Surrogate-model predictions

| crystal | method | interface separation energy [J/m²] |
|---|---|---|
| BaPbO3(121) deposited on BaZrO3(110) | ML-r²SCAN+rVV10 | 2.8 |